Surrogate-model predictions for real and hypothetical materials (not first-principles results)

Calculations on Co1 Sc8 Zn2 [C2/m] with ML-r2SCAN yield an RMS Fermi velocity of 1.78 ×10⁵ m/s. With ML-r2SCAN, we obtain for Au3 Pd4 Sc2 [P6_3/mmc] an RMS Fermi velocity of 4.95 ×10⁵ m/s. With ML-r²SCAN+U, we obtain for Ca4 Fe5 La1 O15 [P4/mmm] an RMS Fermi velocity of 6.00 ×10⁵ m/s. Calculations on LaMgZnGa2 [I-4m2] with ML-r2SCAN yield an RMS Fermi velocity of 6.93 ×10⁵ m/s.